Machine-learning estimates, not calculations

the MgB2 (0001) (P6/mmm)/Mg4Nb2O9 (0001) (P-3c1) interface was studied in ML-estimated r2SCAN+rVV10 (remark: this method failed a lab check: work of separation), where its ideal work of separation (W_sep) equals 0.68 J/m2.